These calculated values have been blurred a little, so none is exact

compound & symmetry & system & functional & ε(-/3-) − E_v [eV] \\
\hline
monoclinic hafnium(IV) oxide & #14 & Ba–Cu complex (Ba_Hf–Cu_i) & approximate HSE06 hybrid DFT & 5.15 \\